ML-HSE06+SOC gives In0.5Al0.5As0.9375Sb0.0625/AlAs0.125Sb0.875 on InP(001) (remark: this method failed a lab check) a valence band offset of the first layer with respect to the second layer of -0.55 eV.

ML-HSE06+SOC gives an Al0.4375In0.5625Sb/In0.75Al0.25As0.375Sb0.625 heterostructure, coherently strained to (001)-oriented InP (remark: this method failed a lab check) a valence band offset of the first layer with respect to the second layer of 0.19 eV.

ML-HSE06+SOC predicts that In0.1875Al0.8125As0.625P0.375/Al0.9375Ga0.0625As on GaAs(001) (remark: this method failed a lab check) has a valence band offset of the first layer with respect to the second layer of -0.06 eV.

ML-HSE06+SOC predicts that an InP0.6875As0.3125/AlSb heterostructure, coherently strained to (001)-oriented AlAs0.6875Sb0.3125 (remark: this method failed a lab check) has a valence band offset of the first layer with respect to the second layer of -0.72 eV.

ML-HSE06+SOC predicts that a Ga0.8125In0.1875As/GaSb heterostructure, coherently strained to (001)-oriented GaAs (remark: this method failed a lab check) has a valence band offset of the first layer with respect to the second layer of -1.05 eV.

ML-HSE06+SOC predicts that an In0.375Al0.1875Ga0.4375As/InP heterostructure, coherently strained to (001)-oriented InSb (remark: this method failed a lab check) has a valence band offset of the first layer with respect to the second layer of 0.31 eV.

ML-HSE06+SOC gives a Ge0.03125Si0.96875/MgS heterostructure, coherently strained to (001)-oriented Ge (remark: this method failed a lab check) a valence band offset of the first layer with respect to the second layer of 2.24 eV.

ML-HSE06+SOC gives a GaSb0.25As0.75/Hg0.1875Zn0.4375Mg0.375Se heterostructure, coherently strained to (001)-oriented GaAs (remark: this method failed a lab check) a valence band offset of the first layer with respect to the second layer of 1.28 eV.

ML-HSE06+SOC gives a Zn0.8125Cd0.1875S0.75Se0.25/Al0.75In0.25P heterostructure, coherently strained to (001)-oriented AlP0.5625Sb0.4375 (remark: this method failed a lab check) a valence band offset of the first layer with respect to the second layer of -0.47 eV.

ML-HSE06+SOC predicts that a Cd0.0625Mg0.9375S0.75Te0.25/In0.1875Al0.8125As0.4375Sb0.5625 heterostructure, coherently strained to (001)-oriented Al0.9375Ga0.0625Sb (remark: this method failed a lab check) has a valence band offset of the first layer with respect to the second layer of -1.36 eV.

ML-HSE06+SOC predicts that In0.5Al0.3125Ga0.1875As/In0.5625Al0.4375As0.5P0.5 on GaAs(110) (remark: this method failed a lab check) has a valence band offset of the first layer with respect to the second layer of 0.34 eV.

ML-HSE06+SOC predicts that an In0.125Al0.875As0.4375P0.5625/Ga0.5In0.5P heterostructure, coherently strained to (001)-oriented GaAs0.625P0.375 (remark: this method failed a lab check) has a valence band offset of the first layer with respect to the second layer of -0.27 eV.

ML-HSE06+SOC predicts that a Ge/Ga0.1875Al0.8125As heterostructure, coherently strained to (001)-oriented GaAs (remark: this method failed a lab check) has a valence band offset of the first layer with respect to the second layer of 1.11 eV.

ML-HSE06+SOC gives Hg0.3125Zn0.6875Se/In0.1875Al0.8125As0.25Sb0.75 on InP(001) (remark: this method failed a lab check) a valence band offset of the first layer with respect to the second layer of -0.97 eV.

ML-HSE06+SOC gives an InAs/GaSb0.8125P0.1875 heterostructure, coherently strained to (110)-oriented InAs (remark: this method failed a lab check) a valence band offset of the first layer with respect to the second layer of -0.54 eV.

ML-HSE06+SOC gives In0.5Al0.5As/In0.3125Al0.6875As on Si(001) (remark: this method failed a lab check) a valence band offset of the first layer with respect to the second layer of 0.13 eV.

ML-HSE06+SOC gives a GaP0.1875As0.8125/Ge0.03125Si0.96875 heterostructure, coherently strained to (001)-oriented Si0.75Ge0.25 (remark: this method failed a lab check) a valence band offset of the first layer with respect to the second layer of 0.31 eV.

ML-HSE06+SOC predicts that In0.9375Al0.0625As0.9375Sb0.0625/In0.3125Al0.375Ga0.3125As0.6875Sb0.3125 on In0.75Al0.25P(001) (remark: this method failed a lab check) has a valence band offset of the first layer with respect to the second layer of 0.00 eV.

ML-HSE06+SOC predicts that In0.625Ga0.375As/In0.5Al0.5As on InP(001) (remark: this method failed a lab check) has a valence band offset of the first layer with respect to the second layer of 0.30 eV.

ML-HSE06+SOC gives a Ga0.875Al0.125As/AlP0.5As0.5 heterostructure, coherently strained to (001)-oriented GaAs (remark: this method failed a lab check) a valence band offset of the first layer with respect to the second layer of 0.69 eV.

ML-HSE06+SOC gives an AlSb0.4375P0.5625/GaSb heterostructure, coherently strained to (001)-oriented AlAs (remark: this method failed a lab check) a valence band offset of the first layer with respect to the second layer of -1.15 eV.

ML-HSE06+SOC predicts that a Ge0.21875Si0.78125/Si heterostructure, coherently strained to (110)-oriented Si0.5Ge0.5 (remark: this method failed a lab check) has a valence band offset of the first layer with respect to the second layer of 0.11 eV.

ML-HSE06+SOC gives a GaN/Zn0.8125Mg0.1875O heterostructure, coherently strained to (0001)-oriented GaN (remark: this method failed a lab check) a valence band offset of the first layer with respect to the second layer of 0.06 eV.

ML-HSE06+SOC gives a GaAs/In0.4375Al0.3125Ga0.25P heterostructure, coherently strained to (001)-oriented In0.1875Al0.8125As (remark: this method failed a lab check) a valence band offset of the first layer with respect to the second layer of 0.62 eV.